Values estimated by a neural network for materials that may not exist:

With ML-r²SCAN+rVV10 with HSE06 band edges, we obtain for F on Ag's site in YAgTe2 [P-421m] (in the growth that favours it most) (remark: further charges may be stable) a defect formation enthalpy with the Fermi energy at midgap of 1.0 eV.
Calculations on a silver dopant on an iron site (Ag_{Fe}) in iron ditelluride [Pnnm, #58] with an ML model of the study of a defect (r²SCAN, against HSE06's band edges) (remark: further charges may be stable) yield a ΔEf of the defect at midgap under optimal growth conditions for its formation of 1.5 eV.
Calculations on a chlorine dopant on an oxygen site (Cl_{O}) in zinc-blende magnesium monoxide (in the growth that favours it most) with ML-r²SCAN with HSE06 band edges (remark: further charges may be stable) yield a defect formation enthalpy with the Fermi energy at midgap of -0.3 eV.
Calculations on gold in an interstitial position (Au_{i}) in HgCu2SiTe3S [Cm, #8] with an ML model of the study of a defect (r²SCAN+rVV10, against HSE06's band edges) (remark: further charges may be stable) yield a ΔEf of the defect at midgap under optimal growth conditions for its formation of 1.2 eV.
With ML-r²SCAN+rVV10 with HSE06 band edges, we obtain for Ge on As's site in Na5HfAs3 [P21/c] (in the growth that favours it most) (remark: further charges may be stable) a defect formation enthalpy with the Fermi energy at midgap of 0.8 eV.
With ML-r²SCAN with HSE06 band edges, we obtain for an oxygen dopant on a nitrogen site (O_{N}) in TiYSrN3 [C2/c, #15] (in the growth that favours it most) (remark: further charges may be stable) a defect formation enthalpy with the Fermi energy at midgap of -0.5 eV.
With ML-r²SCAN with HSE06 band edges, we obtain for Ti on Sc's site in ScP [F-43m] (in the growth that favours it most) (remark: further charges may be stable) a defect formation enthalpy with the Fermi energy at midgap of 0.8 eV.
Calculations on N on O's site in MgSb2O6 [P42/mnm] (in the growth that favours it most) with ML-r²SCAN with HSE06 band edges (remark: further charges may be stable) yield a defect formation enthalpy with the Fermi energy at midgap of 3.4 eV.
Calculations on a calcium dopant on a lanthanum site (Ca_{La}) in Bi3Mg3La [R-3, #148] (in the growth that favours it most) with ML-r²SCAN+rVV10 with HSE06 band edges (remark: further charges may be stable) yield a defect formation enthalpy with the Fermi energy at midgap of 0.0 eV.
With ML-r²SCAN+rVV10 with HSE06 band edges, we obtain for a molybdenum vacancy defect (v_{Mo}) in Mo3TiS8 [P-6m2, #187] (in the growth that favours it most) (remark: further charges may be stable) a defect formation enthalpy with the Fermi energy at midgap of 3.8 eV.
With ML-r²SCAN with HSE06 band edges, we obtain for an indium dopant on a tin site (In_{Sn}) in SnSr2 [Pnma, #62] (in the growth that favours it most) (remark: further charges may be stable) a defect formation enthalpy with the Fermi energy at midgap of 0.2 eV.
Calculations on a selenium-on-zinc antisite defect (Se_{Zn}) in ordered Hg0.5Zn0.5Se [P-4m2, #115] (in the growth that favours it most) with ML-r²SCAN with HSE06 band edges (remark: further charges may be stable) yield a defect formation enthalpy with the Fermi energy at midgap of 1.4 eV.
Calculations on a calcium vacancy defect (v_{Ca}) in ordered Ca0.5Sr0.5O [Cm, #8] (in the growth that favours it most) with ML-r²SCAN with HSE06 band edges (remark: further charges may be stable) yield a defect formation enthalpy with the Fermi energy at midgap of 0.3 eV.
Calculations on a gadolinium vacancy defect (v_{Gd}) in MoGd6O12 [R-3, #148] (in the growth that favours it most) with ML-r²SCAN with HSE06 band edges (remark: further charges may be stable) yield a defect formation enthalpy with the Fermi energy at midgap of 3.9 eV.
With ML-r²SCAN+rVV10 with HSE06 band edges, we obtain for a bismuth-on-gadolinium antisite defect (Bi_{Gd}) in Bi2GdO4Cl [C2/m, #12] (in the growth that favours it most) (remark: further charges may be stable) a defect formation enthalpy with the Fermi energy at midgap of 0.1 eV.
With ML-r²SCAN with HSE06 band edges, we obtain for interstitial H in KBi2CuS4 [Cmc21] (in the growth that favours it most) (remark: further charges may be stable) a defect formation enthalpy with the Fermi energy at midgap of 0.9 eV.
With ML-r²SCAN with HSE06 band edges, we obtain for an oxygen vacancy defect (v_{O}) in CdSrO3 [P63/mmc, #194] (in the growth that favours it most) (remark: further charges may be stable) a defect formation enthalpy with the Fermi energy at midgap of 0.4 eV.
Calculations on chlorine in an interstitial position (Cl_{i}) in AgCr2Al2PSe11 [P2, #3] (in the growth that favours it most) with ML-r²SCAN+rVV10 with HSE06 band edges (remark: further charges may be stable) yield a defect formation enthalpy with the Fermi energy at midgap of 1.7 eV.
Calculations on Y on Sr's site in BaSr2Y6O12 [P-6] (in the growth that favours it most) with ML-r²SCAN with HSE06 band edges (remark: further charges may be stable) yield a defect formation enthalpy with the Fermi energy at midgap of -1.2 eV.
With ML-r²SCAN+rVV10 with HSE06 band edges, we obtain for a selenium-on-sulfur antisite defect (Se_{S}) in ordered SnSe0.125S0.875 [R3, #146] (in the growth that favours it most) (remark: further charges may be stable) a defect formation enthalpy with the Fermi energy at midgap of 0.0 eV.
Calculations on a beryllium dopant on a boron site (Be_{B}) in boron orthophosphate [I-4, #82] (in the growth that favours it most) with ML-r²SCAN with HSE06 band edges (remark: further charges may be stable) yield a defect formation enthalpy with the Fermi energy at midgap of -0.7 eV.
With ML-r²SCAN with HSE06 band edges, we obtain for Cl on O's site in BiNbO4 [P-1] (in the growth that favours it most) (remark: further charges may be stable) a defect formation enthalpy with the Fermi energy at midgap of 1.3 eV.
With ML-r²SCAN with HSE06 band edges, we obtain for a phosphorus dopant on a sulfur site (P_{S}) in Pt2LiS4 [P2/m, #10] (in the growth that favours it most) (remark: further charges may be stable) a defect formation enthalpy with the Fermi energy at midgap of 1.6 eV.
Calculations on Ca on In's site in InCaSiO3(OH) [P21] (in the growth that favours it most) with ML-r²SCAN with HSE06 band edges (remark: further charges may be stable) yield a defect formation enthalpy with the Fermi energy at midgap of 0.7 eV.